Estimated by a model fitted to DFT

- zinc-blende GaSb, C_Ga-F_Sb pair: surrogate HSE06 (remark: shallow levels aren't counted) thermodynamic 0/-1 level above the valence band 0.51 eV
- hafnon (HfSiO4), Mn on Hf's site next to Sc on Hf's site: ML-estimated HSE06 binding energy (positive if they attract) (Mn_Hf(0) + Sc_Hf(-1) → Mn_Hf–Sc_Hf(-1)) 0.02 eV
- wurtzite GaN (P63mc), nearest-neighbour configuration of the Sr_Ga substitutional defect and the Si-on-N substitution: ML-estimated HSE06 binding energy of the -1 complex 0.13 eV
- diamond cubic Si (Fd-3m), H atom at an interstitial site beside a Fe atom at an interstitial site: surrogate HSE06 charge-conserving binding energy for Fe_i(+1) + H_i(-1) → Fe_i–H_i(0) 1.53 eV
- beta-Ga2O3 (C2/m), first-neighbour pair formed by a single Zr atom replacing Ga and Be at an interstitial site: estimated HSE06 binding energy, neutral complex from neutral partners 0.18 eV
- TiO2, substitutional F on the O sublattice diffusing with a O vacancy carrying total charge +1, anatase: ML-r2SCAN migration barrier 2.29 eV
- monoclinic ZrO2, one Zn atom in place of a host Zr atom and the Si_Zr substitutional defect side by side: ML-estimated HSE06 (remark: shallow levels aren't counted) transition level above valence band (+2/+1) 0.26 eV
- GeO2 (P42/mnm), Sb migration by the interstitial mechanism, rutile, charge +5: surrogate HSE06 migration barrier 2.05 eV
- 4H-SiC, C_i-Ni_i pair: ML-HSE06 (remark: shallow levels aren't counted) E(+2/+1) − E_VBM 0.91 eV
- polar orthorhombic HfO2, one Lu atom in place of a host Hf atom as a nearest neighbour of the Ti_Hf substitutional defect: estimated HSE06 E_B (neutral) 0.24 eV
- wurtzite ZnO (P63mc), 1NN complex of C on the Zn sublattice with one P atom in place of a host Zn atom: surrogate HSE06 pair binding energy (C_Zn(0) + P_Zn(+1) → C_Zn–P_Zn(+1)) 1.36 eV
- cubic BN, Ti substituting for B adjacent to a vacancy left by a missing N atom: ML-predicted HSE06 E_B (neutral) 4.66 eV
- bixbyite Sc2O3, interstitial Co directly beside one F atom in an interstitial position: estimated HSE06 binding energy (positive if they attract) (Fermi level at the conduction band's bottom) 0.12 eV
- hexagonal La2O3, 1NN complex of substitutional S on the O site with the Sr-on-La substitution: ML-predicted HSE06 binding energy associated with S_O(+4) + Sr_La(-1) → S_O–Sr_La(+3) 1 eV
- bulk 2H-WS2, Fe_W substitutional defect and substitutional Ti on the W site side by side: ML-estimated HSE06 binding energy of the neutral pair 0.09 eV
- zinc-blende AlAs, Si_int in the +4 charge state: estimated r2SCAN rate-limiting migration barrier 2.01 eV